Formula; Space group; Case; Method; Migration barrier Em [eV]
Ca2PbF6; Pnma, no. 62; F vacancy (V_F) diffusion, ion charge: -1, path: the easiest; ML-HSE06 on a learned potential's paths; 0.20